Learned estimates of DFT results for possibly hypothetical materials (not calculations)

ML-HSE06 + SOC run on InSb0.0625As0.9375–Al0.5625In0.4375As heterointerface, pseudomorphic on InP(001) (remark: this method failed a lab check) finished: hole barrier from the first layer into the second = 0.53 eV